NiMn2As2 (I4/mmm, no. 139) was studied in ML-DFT (r2SCAN), where its estimated bandgap energy equals 0.00 eV.
CsBa2(N3)5 (P21, no. 4) was studied in ML-r2SCANh, where its estimated bandgap energy equals 4.96 eV.